Estimated by a model fitted to DFT

When Fm-3m BaF2(111) on P63/mmc Na3As(0001) is calculated with ML-r²SCAN+rVV10, the work of separation is 0.4 J/m². When PrH$_{2}$(111) [Fm-3m] on SrSn(010) [Cmcm] is calculated with ML-r²SCAN+rVV10, the work of separation is 0.7 J/m². We ran ML-r²SCAN+rVV10 on Th(111) [Fm-3m] on CaAgAs(10-10) [P-62m] (remark: this method failed a lab check: work of separation) and found that its work of separation is 2.1 J/m². We ran ML-r²SCAN+rVV10 on PtTe$_{2}$(0001) [P-3m1] on NaH(100) [Fm-3m] (remark: this method failed a lab check: work of separation) and found that its work of separation is 0.3 J/m².